Cd₂HgS₂Se (Cmc2₁), In_{Cd} defect | ML-HSE06 (remark: further charges may be stable) | E(+/0) - E_VBM: 1.38 eV
amorphous Ag26Lu22Te52 | ML-r2SCAN+rVV10 (remark: a learned potential made the glass) | mass per unit volume: 7.58 g/cm³
Sr2TiO4 (P4322) | ML-r2SCAN | r2SCAN-BTE orientationally averaged lattice thermal conductivity at 300 K in the isotopically pure limit: 2.56 W/(m·K)
BiFTe (P4/nmm) | ML-r2SCAN | electronic part of the relative permittivity (εel): 13.9
O₃PuRuS₃Zn₂ (P2₁/m) | ML-HSEsol | predicted bandgap energy: 0.82 eV
GaAs(110) [F-43m] grown on RbLaO₂(10-14) [R-3m] | ML-r2SCAN+rVV10 with HSE06 band edges | valence band offset (GaAs relative to RbLaO₂): 1.24 eV
BaGaN₇O₂Si₅ (P1) | ML-r2SCAN | K0: 150 GPa
a-Ba-Ti-O (cation ratio Ba:Ti = 65:35) | ML-r2SCAN+rVV10 (remark: a learned potential made the glass) | Young's modulus: 48.5 GPa
crystalline Ag3Pt on amorphous HfO2 with 7 O/nm² between them | ML-r2SCAN (remark: a learned potential made the glass; this method failed a lab check) | gate electrode EWF: 6.37 eV
F₉FeGaSi (P-1) | ML-HSE06 | predicted bandgap energy: 4.12 eV
Ge₈O₂₄TlZr₃ (P1) | ML-HSE06 | predicted bandgap energy: 2.44 eV
ZrSiS(001) [P4/nmm]/SrS(100) [Fm-3m] | ML-r2SCAN+rVV10 (remark: this method failed a lab check) | work of separation: 0.37 J/m²
NbAs(001) [I4₁md]/SrTe(100) [Fm-3m] | ML-r2SCAN+rVV10 with HSE06 band edges (remark: this method failed a lab check) | φBn: 0.27 eV
CsNdTe₂ (R-3m), (0001) slab | ML-r2SCAN+rVV10 | surface formation energy: 0.43 J/m²
NiB(111) [Cmcm]/Ag₂BaGeS₄(100) [I-42m] | ML-r2SCAN+rVV10 (remark: this method failed a lab check) | work of separation: 1.10 J/m²
In₀.₆₂₅Ga₀.₃₇₅As₀.₃₁₂₅Sb₀.₆₈₇₅/Al₀.₅In₀.₅P heterojunction (substrate: InAs(001)) | ML-HSE06 + SOC (remark: this method failed a lab check) | valence band offset (In₀.₆₂₅Ga₀.₃₇₅As₀.₃₁₂₅Sb₀.₆₈₇₅ relative to In₀.₅Al₀.₅P): 0.93 eV